Estimated by a model fitted to DFT

## 4H-SiC (P63mc), Ag on C's site next to In on C's site
ML-HSE06 results
binding energy (positive if they attract) (Ag_C(-1) + In_C(0) → Ag_C–In_C(-1)): 1.34 eV

## 2H-WSe2 (P63/mmc), B on W's site next to In on W's site
ML-predicted HSE06 results
remark: shallow levels aren't counted
transition level below conduction band (-2/-3): 0.38 eV

## h-boron nitride (P6$_{3}$/mmc), Sb atom occupying a B lattice site adjacent to a Se atom occupying a N lattice site
ML-predicted HSE06 results
remark: shallow levels aren't counted
transition level above valence band (+1/0): 3.41 eV

## θ-aluminum(III) oxide (C2/m), F atom occupying an O lattice site adjacent to an In atom occupying an Al lattice site
ML-HSE06 results
binding energy (positive if they attract) (F_O(+1) + In_Al(0) → F_O–In_Al(+1)): 0.15 eV

## tetragonal strontium titanium trioxide, F diffusing interstitially, charge state -1
surrogate r²SCAN results
migration barrier: 1.02 eV

## alpha-quartz SiO2 (P3221), Ba on Si's site next to Zn on Si's site
ML-HSE06 results
binding energy (positive if they attract) (Fermi level at the conduction band's bottom): -2.02 eV

## ZnS (F-43m), F migration by the vacancy mechanism, zinc-blende, on S's site, paired with a vacancy of S, charge -1
ML-r²SCAN results
migration barrier: 2.59 eV

## diamond-cubic germanium, substitutional O impurity adjacent to Fe in an interstitial position
ML-estimated HSE06 results
remark: shallow levels aren't counted
transition level above valence band (0/-1): 0.56 eV

## monoclinic indium gallium zinc oxide (InGaZnO$_{4}$) (P2/m), Ge atom occupying a Ga lattice site adjacent to the Ga vacancy, ordered arrangement of the alloy atoms
ML-estimated HSE06 results
binding energy (positive if they attract) (between neutral defects): 1.78 eV

## monoclinic hafnium(IV) oxide (P2$_{1}$/c), Lu atom occupying a Hf lattice site adjacent to a N atom occupying an O lattice site
ML-HSE06 results
remark: shallow levels aren't counted
transition level above valence band (+4/+3): 0.73 eV

## wurtzite aluminium nitride, H in an interstitial position adjacent to the N self-interstitial
ML-estimated HSE06 results
remark: shallow levels aren't counted
transition level above valence band (-2/-4): 5.58 eV

## ZnTe (F-43m), vacancy of Te next to interstitial Li
ML-predicted HSE06 results
remark: shallow levels aren't counted
transition level above valence band (+3/+1): 0.57 eV